ML-r²SCAN+rVV10 with HSE06 band edges predicts that orthorhombic NiSb2(101)/orthorhombic PbZrO3(001) (remark: this method failed a lab check) has a Schottky barrier to the valence band of 2.37 eV.